Output of a DFT surrogate for possibly hypothetical materials

ML-r2SCAN+U shifted to the HSE06 gap predicts that tetragonal WMnLaSrO6 (I-4) has a refractive index at 589 nm (along c) of 2.36.
ML-r2SCAN shifted to the HSE06 gap predicts that Rb2KNp2O7 (I4/mmm) has a refractive index at 589 nm (along c) of 2.07.
ML-r2SCAN shifted to the HSE06 gap gives rhombohedral AmLaF6 (R-3m) a refractive index at 589 nm (along c) of 1.58.
ML-r2SCAN shifted to the HSE06 gap predicts that CaZnHg2S4 (P41212) has a refractive index at 589 nm (along c) of 2.69.
ML-r2SCAN+rVV10 shifted to the HSE06 gap gives Mg5Zn2Cd2GeO7 (Pca21) a refractive index at 589 nm (along c) of 2.70.
ML-r2SCAN shifted to the HSE06 gap gives MgFeCrO4 (Imma) a refractive index at 589 nm (along c) of 2.12.
ML-r2SCAN+rVV10 shifted to the HSE06 gap predicts that tetragonal ordered NaBr0.2Cl0.8 (I4/m) has a refractive index at 589 nm (along c) of 1.64.
ML-r2SCAN+rVV10 shifted to the HSE06 gap predicts that tetragonal mercury gallium sulfide (I-4) has a refractive index at 589 nm (along c) of 2.59.
ML-r2SCAN+rVV10 shifted to the HSE06 gap gives triclinic Ra9Ba6Rb12As16 (P-1) a refractive index at 589 nm (along c) of 3.33.
ML-r2SCAN shifted to the HSE06 gap predicts that trigonal YTl3Sb2O6 (P-3m1) has a refractive index at 589 nm (along c) of 2.45.
ML-r2SCAN shifted to the HSE06 gap gives Mg2Ta2O5 (P-1) a refractive index at 589 nm (along c) of 2.62.
ML-r2SCAN shifted to the HSE06 gap predicts that orthorhombic WAg4S6 (Pbcn) has a refractive index at 589 nm (along c) of 3.01.
ML-r2SCAN shifted to the HSE06 gap predicts that Na2MgB4N4H20 (I41/a) has a refractive index at 589 nm (along c) of 1.56.
ML-r2SCAN+rVV10 shifted to the HSE06 gap gives As2SiTe4 (R-3m) a refractive index at 589 nm (along c) of 4.88.
ML-r2SCAN shifted to the HSE06 gap predicts that CaSb2O4 (P42/mbc) has a refractive index at 589 nm (along c) of 2.11.
ML-r2SCAN+U shifted to the HSE06 gap predicts that hexagonal Mg2Te3O8 (P63mc) has a refractive index at 589 nm (along c) of 1.93.
ML-r2SCAN+rVV10 shifted to the HSE06 gap predicts that tetragonal dicesium zinc tetrachloride (I4/mmm) has a refractive index at 589 nm (along c) of 1.73.
ML-r2SCAN+rVV10 shifted to the HSE06 gap predicts that tetragonal GaInMgS4 (P4122) has a refractive index at 589 nm (along c) of 2.62.
ML-r2SCAN+rVV10 shifted to the HSE06 gap gives monoclinic HfP2Se7 (C2) a refractive index at 589 nm (along c) of 3.05.
ML-r2SCAN shifted to the HSE06 gap predicts that La3Cu3Ge2SbO14 (P321) has a refractive index at 589 nm (along c) of 1.94.
ML-r2SCAN+rVV10 shifted to the HSE06 gap gives orthorhombic SnZnSrS4 (Fdd2) a refractive index at 589 nm (along c) of 2.43.
ML-r2SCAN+rVV10 shifted to the HSE06 gap predicts that orthorhombic Sr3Se2O (Pbam) has a refractive index at 589 nm (along c) of 2.19.
ML-r2SCAN+rVV10 shifted to the HSE06 gap predicts that orthorhombic AlGaTe3 (Ama2) has a refractive index at 589 nm (along c) of 3.37.
ML-r2SCAN shifted to the HSE06 gap predicts that hexagonal DyO3Na3 (P63/m) has a refractive index at 589 nm (along c) of 1.73.
ML-r2SCAN shifted to the HSE06 gap predicts that orthorhombic YSrLiS3 (Pnma) has a refractive index at 589 nm (along c) of 2.34.
ML-r2SCAN shifted to the HSE06 gap gives Cs11Sr6NiH27 (Cm) a refractive index at 589 nm (along c) of 1.79.
ML-r2SCAN+U shifted to the HSE06 gap gives tetragonal Ga2Ni3O6 (I4/mmm) a refractive index at 589 nm (along c) of 2.08.
ML-r2SCAN shifted to the HSE06 gap predicts that monoclinic TiYO3F (C2/m) has a refractive index at 589 nm (along c) of 1.95.
ML-r2SCAN shifted to the HSE06 gap predicts that monoclinic B3C10N3 (Cm) has a refractive index at 589 nm (along c) of 2.34.
ML-r2SCAN shifted to the HSE06 gap predicts that hexagonal Pb2InO3F (P63/m) has a refractive index at 589 nm (along c) of 2.14.
ML-r2SCAN+U shifted to the HSE06 gap gives orthorhombic samarium orthoaluminate (Pmna) a refractive index at 589 nm (along c) of 1.99.
ML-r2SCAN+rVV10 shifted to the HSE06 gap predicts that tetragonal AgGa5Zn2Te5Se3 (I-42d) has a refractive index at 589 nm (along c) of 3.46.